Machine-learning estimates, not calculations

Within surrogate r2SCAN+rVV10, P63/mmc AuSn(0001) on P-3m1 CaCd2As2(0001) (remark: this method failed a lab check: work of separation) is found to have a work of separation of 1.64 J/m2. Within surrogate r2SCAN+rVV10, P63/mmc AuSn(0001) on R-3c Fe2O3(01-12) (remark: this method failed a lab check: work of separation) is found to have a work of separation of 1.05 J/m2.